ML-r2SCAN meta-GGA gives AgO48Si23 (space group P1, #1) (remark: without LO-TO splitting) a highest zone-center phonon of 1287 cm-1.
ML-r²SCAN+rVV10 gives Cs2S2SeTe2Ti (space group Cmcm, #63) (remark: without LO-TO splitting) a highest zone-center phonon of 436 cm-1.
ML-r2SCAN meta-GGA gives Ba3InS9Sm3 (space group R-3, #148) (remark: without LO-TO splitting) a highest zone-center phonon of 328 cm-1.
ML-r²SCAN+U predicts that Y2RhCrO6 (space group P21/c) (remark: without LO-TO splitting) has a highest zone-center phonon of 661 cm-1.
ML-r2SCAN meta-GGA gives C10H20O2Si (space group P-1, #2) (remark: without LO-TO splitting) a highest zone-center phonon of 3147 cm-1.
ML-r²SCAN+rVV10 gives Cl2H8P4Zn (space group C2/m, #12) (remark: without LO-TO splitting) a highest zone-center phonon of 2320 cm-1.
ML-r2SCAN meta-GGA predicts that NiSn2Zn (space group P4/mmm) (remark: without LO-TO splitting) has a highest zone-center phonon of 206 cm-1.
ML-r2SCAN meta-GGA predicts that CdCrS7Sm3 (space group P63, #173) (remark: without LO-TO splitting) has a highest zone-center phonon of 378 cm-1.
ML-r2SCAN meta-GGA gives AlH2Rb (space group Pnma, #62) (remark: without LO-TO splitting) a highest zone-center phonon of 1596 cm-1.
ML-r²SCAN+rVV10 predicts that Rb2NpAg2Te7W6Se9 (space group C2/m) (remark: without LO-TO splitting) has a highest zone-center phonon of 267 cm-1.
ML-r²SCAN+U gives La2Ni7O19W3 (space group P21, #4) (remark: without LO-TO splitting) a highest zone-center phonon of 860 cm-1.
ML-r2SCAN meta-GGA predicts that CuGa2HO4 (space group P21/c, #14) (remark: without LO-TO splitting) has a highest zone-center phonon of 2701 cm-1.
ML-r²SCAN+U gives FeLiO7P2 (space group P4/mmm, #123) (remark: without LO-TO splitting) a highest zone-center phonon of 1237 cm-1.
ML-r2SCAN meta-GGA predicts that CaO6SiW (space group Cmmm, #65) (remark: without LO-TO splitting) has a highest zone-center phonon of 918 cm-1.
ML-r²SCAN+rVV10 gives GaIn3O6 (space group Cmc21, #36) (remark: without LO-TO splitting) a highest zone-center phonon of 703 cm-1.
ML-r2SCAN meta-GGA predicts that Co2Fe3Pd5S10 (space group Pmn21, #31) (remark: without LO-TO splitting) has a highest zone-center phonon of 401 cm-1.